Mg2Zr2Ir3 (R-3m) / ML-r2SCAN / solar-weighted absorptance of an optically thick sample 45.4 %
Y2Pd2Au (Cmcm) / ML-r2SCAN / elastic modulus 77 GPa